formula & symmetry & system & method & remark & result \\
\hline
K$_{2}$BaBeSiS$_{6}$ & C2/c, No. 15 & - & ML-r²SCAN & - & formation energy from the elements -1.36 eV atom⁻¹ \\
Sb$_{6}$O & Immm, No. 71 & - & ML-r²SCAN & - & plasma frequency 5.18 eV \\
FeLa3O5 & P212121 & - & ML-HSE & - & formation energy from the elements -3.03 eV atom⁻¹ \\
HgPt2Sb & Fm-3m & - & ML-r²SCAN & - & bulk elastic modulus 135 GPa \\
Al$_{0.125}$Ga$_{0.875}$As$_{0.875}$Sb$_{0.125}$/InP on a (001) InP substrate & - & - & ML-HSE06 + spin-orbit coupling & this method failed a lab check & valence band discontinuity ΔE$_{v}$ (positive if higher in the first layer) 0.63 eV \\
BaWO3F2 & Pm & - & ML-r²SCAN & - & high-frequency relative permittivity 3.21 \\
Y2Hf2O7 & Fd-3m & Hf and Y on each other's sites, charge: 0 & ML-r²SCAN & - & swap energy ΔE$_{swap}$ for two nearby atoms 1.53 eV \\
TaC (100) (Fm$\bar{3}$m) on top of ScAlO$_{3}$ (100) (Pnma) & - & - & ML-r2SCAN+rVV10 with HSE06 band edges & this method failed a lab check & n-type SBH 2.15 eV \\
Mo$_{2}$N (100) with a Cd (0001) overlayer & - & - & ML-r2SCAN+rVV10 & this method failed a lab check & work of separation 1.88 J/m^2 \\
SrSb$_{2}$ & Cmce, No. 64 & neutral $\mathrm{V_{Sb}}$, at the Sb-rich extreme & ML-r2SCAN+rVV10 & - & energy of formation 0.65 eV \\
BaTiPbO$_{4}$ & P4/mmm, No. 123 & (102) facet & ML-r²SCAN & - & E$_{surf}$ 0.72 J/m^2 \\
corundum-structured In$_{2}$O$_{3}$ (0001) with a Zn (0001) overlayer & - & - & ML-r2SCAN+rVV10 with HSE06 band edges & - & n-type SBH -0.38 eV \\